Estimates, from a fitted model

# ML-estimated energy gap [eV]
Tl₂SbF₆ = 4.40
Cs₂CoO₂ = 2.39
Al₀.₀₇In₀.₉₃P = 1.53
YAgSe₂ = 1.86
CdPdS = 0.92
RuSi₀.₂₈Ge₀.₇₂ = 0.19
AlSbSe₃ = 1.64
CsNd₂Ag₃Se₅ [#63] = 1.79
ZnP4Sn4 = 0.96
AgSe2AuO8 = 2.32
RbFeBr₄ = 2.11
Sr3Sb0.75Bi0.25N = 1.01
Cr₃Tl₂I₄O₂₀ = 2.32
Ag₂CdGeSe₄ = 1.42
Tm0.49Lu0.51VO4 = 3.64
Bi1.8Sc0.2Se3 = 0.49
Mg₂Si₀.₇Ge₀.₃ [#225] = 0.75
Ce2WO6 = 2.41
Eu₀.₉₂Sr₀.₀₈HoCuSe₃ = 1.76
KTa0.9Sb0.1O3 = 3.55
Tb₁.₂₅Ce₀.₇₅Se₃ = 1.16
CuPGeTe = 0.92
Ga₂ZrSe₅ = 1.48
MnAg2SnS4 = 1.87